Learned estimates of DFT results for real and hypothetical materials

Task: estimate the ML-r2SCAN result for nickel monoaluminide (1 0 0) (space group P4/mmm).
Answer: tensile surface stress averaged over directions 2.19 N/m

Q: What does ML-r2SCAN give for lutetium hexaboride (1 1 1) (space group Pm-3m)?
A: The tensile surface stress averaged over directions is 1.53 N/m.

Q: What does ML-r2SCAN give for Cd2Zr3O8 (1 1 1) (space group C2/m)?
A: The tensile surface stress averaged over directions is -0.06 N/m.

Q: What does ML-r²SCAN+rVV10 give for Y2PtO5 (1 0 0) (space group C2/m)?
A: The tensile surface stress averaged over directions is -0.22 N/m.

Task: estimate the ML-r2SCAN result for SrCu2Sb2 (1 0 0) (space group P4/nmm).
Answer: tensile surface stress averaged over directions 0.98 N/m

Q: What does ML-r²SCAN+rVV10 give for USO4 (0 1 1) (space group P-1)?
A: The tensile surface stress averaged over directions is 0.57 N/m.

Task: estimate the ML-r2SCAN result for BiTe2 (1 1 1) (space group P4/nmm).
Answer: tensile surface stress averaged over directions 0.33 N/m

Q: What does ML-r2SCAN give for ZrMoSi (1 0 0) (space group Pnma)?
A: The tensile surface stress averaged over directions is 2.14 N/m.

Task: estimate the ML-r2SCAN result for fcc tin (1 1 1).
Answer: tensile surface stress averaged over directions 0.58 N/m

Q: What does ML-r2SCAN give for the (001) surface of Li6BrCl5 (space group C2/m)?
A: The tensile surface stress averaged over directions is 0.21 N/m.

Task: estimate the ML-r2SCAN result for SrP2S6 (0 1 0) (space group P2_12_12_1).
Answer: tensile surface stress averaged over directions 0.11 N/m

Q: What does ML-r2SCAN give for nickel(II) telluride (10-10) (space group P6_3/mmc)?
A: The tensile surface stress averaged over directions is 1.67 N/m.

Q: What does ML-r2SCAN give for the (11-1) surface of NaN3 (space group C2/m)?
A: The tensile surface stress averaged over directions is 0.01 N/m.

Q: What does ML-r2SCAN give for Sr9Li2Zn4O14 (2 0 -1) (space group C2/m)?
A: The tensile surface stress averaged over directions is 0.34 N/m.

Q: What does ML-r2SCAN give for the (010) surface of Sr2CuF7 (space group C2/c)?
A: The tensile surface stress averaged over directions is 0.46 N/m.

Task: estimate the ML-r2SCAN result for Mg2RuO4 (1 0 0) (space group Pnma).
Answer: tensile surface stress averaged over directions -1.17 N/m